Machine-learning estimates, not calculations

surrogate HSE06 predicts that the S_O-Sc_Hf complex in polar orthorhombic HfO2 (remark: shallow levels aren't counted) has a +1/-1 level relative to the VBM of 2.29 eV.
estimated HSE06 predicts that the H_i defect in the first coordination shell of the Fe-on-Zr substitution in monoclinic ZrO2 (remark: shallow levels aren't counted) has a +1/0 ionization level above the VBM of 1.05 eV.
estimated HSE06 gives the Ge_Si-Na_Si complex in α-quartz SiO2 (remark: shallow levels aren't counted) a transition level above valence band (+1/0) of 1.46 eV.
ML-HSE06 predicts that a nearest-neighbor pair of a Pt_Si substitution and P replacing a Si atom in 4H-SiC (space group P63mc) (remark: shallow levels aren't counted) has a +1/0 thermodynamic level (from VBM) of 1.01 eV.